| compound | functional | n-type Schottky barrier height [eV] |
|---|---|---|
| Pt(001) coating on BeO(101̄0) | ML-r²SCAN+rVV10 with HSE06 band edges | 6.1 |
| CuZn(110) coating on CaO(001) | ML-r²SCAN+rVV10 with HSE06 band edges | 2.9 |
| In(101) coating on LaGaO₃(120) | ML-r²SCAN+rVV10 with HSE06 band edges | 2.0 |
| CuAu(101) on ZrO2(−111) (baddeleyite structure) | ML-r²SCAN+rVV10 with HSE06 band edges | 1.7 |
| CuZn(110) coating on SrF₂(111) | ML-r²SCAN+rVV10 with HSE06 band edges | 3.6 |
| Sn(100) on Sb2O3(100) (valentinite structure) | ML-r²SCAN+rVV10 with HSE06 band edges | 1.3 |
| Zn(0001) coating on LiCl(001) | ML-r²SCAN+rVV10 with HSE06 band edges | 3.9 |
| Cr(110) coating on SrO-ended SrTiO₃(001) | ML-r²SCAN+rVV10 with HSE06 band edges | 0.3 |
| Pt(111) on PbWO4(101) (scheelite structure) | ML-r²SCAN+rVV10 with HSE06 band edges | 2.7 |
| Sb(0001) coating on MgTiO₃(101̄4) | ML-r²SCAN+rVV10 with HSE06 band edges | 1.4 |
| Sn(100) on PbWO4(001) (scheelite structure) | ML-r²SCAN+rVV10 with HSE06 band edges | 1.1 |
| AgMg(110) on ZnF2(100) (rutile structure) | ML-r²SCAN+rVV10 with HSE06 band edges | 0.7 |
| Sr(111) on WO3(010) (monoclinic tungsten trioxide structure) | ML-r²SCAN+rVV10 with HSE06 band edges | -0.1 |
| Os(0001) coating on HfSiO₄(100) | ML-r²SCAN+rVV10 with HSE06 band edges | 3.0 |
| Be(0001) on Si2N2O(110) (sinoite structure) | ML-r²SCAN+rVV10 with HSE06 band edges | 4.0 |
| Sb(0001) coating on V₂O₅(001) | ML-r²SCAN+rVV10 with HSE06 band edges | 0.5 |
| Cu(111) coating on Mg-ended KMgF₃(001) | ML-r²SCAN+rVV10 with HSE06 band edges | 4.9 |
| Ru(0001) coating on MgO(110) | ML-r²SCAN+rVV10 with HSE06 band edges | 3.1 |
| AgMg(110) on YF3(001) (β-YF3 structure) | ML-r²SCAN+rVV10 with HSE06 band edges | 3.0 |
| V(110) coating on 4H-type SiC(112̄0) | ML-r²SCAN+rVV10 with HSE06 band edges | 1.3 |
| AgMg(110) on ZrO2(100) (polar orthorhombic hafnia structure) | ML-r²SCAN+rVV10 with HSE06 band edges | 1.0 |
| Cu(111) coating on BiOCl(001) | ML-r²SCAN+rVV10 with HSE06 band edges | 0.0 |
| Pb(001) on YAlO3(001) (orthorhombic perovskite structure) | ML-r²SCAN+rVV10 with HSE06 band edges | 3.5 |
| In(101) on LiAlO2(100) (γ-LiAlO2 structure) | ML-r²SCAN+rVV10 with HSE06 band edges | 2.1 |
| Tl(0001) on GaN(10−10) (wurtzite structure) | ML-r²SCAN+rVV10 with HSE06 band edges | 1.3 |
| Mo(110) coating on CaO(001) | ML-r²SCAN+rVV10 with HSE06 band edges | 2.0 |
| Cu3Au(111) on LaAlO3(10−10) (rhombohedral perovskite structure) | ML-r²SCAN+rVV10 with HSE06 band edges | 2.0 |
| K(110) coating on zinc blende-type SiC(110) | ML-r²SCAN+rVV10 with HSE06 band edges | 0.3 |
| Pd(001) coating on anatase-type TiO₂(001) | ML-r²SCAN+rVV10 with HSE06 band edges | 0.6 |
| TiAl(101) coating on Si₂N₂O(010) | ML-r²SCAN+rVV10 with HSE06 band edges | 3.6 |
| Zn(0001) coating on TiO2-ended SrTiO₃(001) | ML-r²SCAN+rVV10 with HSE06 band edges | 0.2 |
| CuAu(101) coating on Hf-ended SrHfO₃(101) | ML-r²SCAN+rVV10 with HSE06 band edges | 2.9 |